Estimated by a model fitted to DFT

Calculations on the nearest-neighbour pair of a single O atom replacing N and Ge at a site normally held by B in cubic BN with surrogate HSE06 yield a complex binding energy, Ge_B(+1) + O_N(0) → Ge_B–O_N(+1) of 1.38 eV.
With surrogate HSE06, we obtain for a complex of Ti substituting for Si and a Cr interstitial in β-Si3N4 in P63/m a binding energy evaluated at the conduction band's bottom of 0.24 eV.
Calculations on Sb on Si's site next to interstitial vanadium (V, which isn't a vacancy) in diamond cubic Si in Fd-3m with estimated HSE06 yield a binding energy (positive if they attract) (between neutral defects) of 0.34 eV.
With surrogate HSE06, we obtain for one Mn atom in an interstitial position in the first coordination shell of the Hf-on-Ge substitution in α-quartz GeO2 (remark: shallow levels aren't counted) a E_C − ε(+2/+1) of 2.7 eV.
With ML-estimated HSE06, we obtain for Sn on C's site next to interstitial N in 4H-SiC a binding energy associated with Sn_C(0) + N_i(0) → Sn_C–N_i(0) of -0.04 eV.
With ML-predicted HSE06, we obtain for Ge occupying one Si site immediately neighbouring one Cu atom in an interstitial position in quartz (SiO2) in P3221 a defect-pair binding energy for Ge_Si(0) + Cu_i(+2) → Ge_Si–Cu_i(+2) of 0.04 eV.
With ML-estimated HSE06, we obtain for substitutional phosphorus on the hafnium sublattice beside aluminum at a hafnium site in monoclinic HfO2 in P21/c a binding energy of the complex formed via Al_Hf(-1) + P_Hf(+1) → Al_Hf–P_Hf(0) of 0.78 eV.
With ML-estimated r2SCAN, we obtain for Pd in interstitial configuration [0] in rhombohedral LiTaO3 a long-range migration barrier of 0.8 eV.